Estimated by a model fitted to DFT

orthorhombic InVO₄(010)/cubic C(111) junction; ML-predicted r2SCAN+rVV10; work of separation: 2.7 J/m²
film of Ba(110) on Si₃N₄(0001) (β-silicon nitride type); ML-predicted r2SCAN+rVV10 (remark: this method failed its lab check); work of separation: 2.1 J/m²
tetragonal Sn(100)/orthorhombic Cu₂GeTe₃(010) junction; ML-predicted r2SCAN+rVV10; work of separation: 0.6 J/m²
hexagonal Ti₃SiC₂(0001)/orthorhombic ZnGeN₂(100) junction; ML-predicted r2SCAN+rVV10 (remark: this method failed a lab check: work of separation); work of separation: 4.2 J/m²